Rough figures, taken from calculations and perturbed at random.

When a S vacancy defect adjacent to interstitial H (v_S–H_i) in zincblende zinc(II) sulfide is treated with approximate DFT-r2SCAN, the (3+/+) defect level above the top of the valence band is about 0.4 eV.
Here the valence-band edge of MoSe2 above that of ScOBr for 1L-scandium oxybromide/1L-molybdenum diselenide (remark: this method failed a lab check: barrier for holes) is given by approximate r2SCAN+rVV10 with HSE06 band edges as 3.19 eV.
Going by approximate r2SCAN+rVV10 with HSE06 band edges, the conduction-band edge of LaCuO2 above that of CdS for LaCuO2(11-20) deposited on hexagonal cadmium sulfide (10-10) should be 1.56 eV.
The energy of partitioning from GaN into In0.25Ga0.75N that approximate DFT-HSE06 assigns to interstitial Cl at the In0.25Ga0.75N/GaN(0001) interface (2D concentration of 2.85×10¹⁴ atoms per cm²) is about -0.9 eV.
In the approximate DFT-HSE06 description of interstitial H adjacent to interstitial H (H_i–H_i) in 2H-tungsten(IV) selenide (P63/mmc), the (2+/0) defect level below the bottom of the conduction band is 1.2 eV.
Approximate DFT-HSE06 puts the (2+/+) defect level below the bottom of the conduction band for C on O's site next to C on O's site in monoclinic ZrO2 (P21/c) (remark: a level of C_O–C_O may be missing) at 1.70 eV.
System: Al at the Si position adjacent to N at the O position (Al_Si–N_O) in alpha-quartz silicon(IV) oxide; functional: approximate DFT-r2SCAN; E_bind (Al_Si[-] + N_O[-] → (Al_Si-N_O)[2-], > 0 is attractive): -1.81 eV.
Going by approximate DFT-HSE06, the E_bind (neutral defects, > 0 is attractive) for In on Sn's site next to interstitial H in rutile SnO2 (P42/mnm) should be about 3.20 eV.
Our approximate DFT-r2SCAN estimate of the (3+/+) defect level above the top of the valence band for Cl on C's site next to interstitial O in 4H-SiC (P63mc) is about -0.04 eV.
The entry for the Ga impurity in Pd at T = 650 K records the approximate DFT-r2SCAN Gibbs free energy of grain boundary segregation as -0.49 eV.
Approximate DFT-r2SCAN E_bind (F_O[+] + Ti_Hf[0] → (F_O-Ti_Hf)[+], > 0 is attractive) for F at the O position adjacent to Ti at the Hf position (F_O–Ti_Hf) in zircon-type hafnium(IV) silicate: about 0.00 eV.
